Output of a DFT surrogate for possibly hypothetical materials (not first-principles results):

Calculations on Na8FeO6 (space group P-1) with ML-r2SCAN+U shifted to the HSE06 gap yield a direct absorption onset at α = 10 μm⁻¹ of 2.74 eV.
With ML-r2SCAN+rVV10 shifted to the HSE06 gap, we obtain for Cs2VSe3 (space group Cmcm) a direct absorption onset at α = 10 μm⁻¹ of 1.94 eV.
With ML-r2SCAN+rVV10 shifted to the HSE06 gap, we obtain for C10H12Br4O (space group P21) a direct absorption onset at α = 10 μm⁻¹ of 5.00 eV.
With ML-r2SCAN shifted to the HSE06 gap, we obtain for LuCu2SbO6 (space group R3) a direct absorption onset at α = 10 μm⁻¹ of 3.52 eV.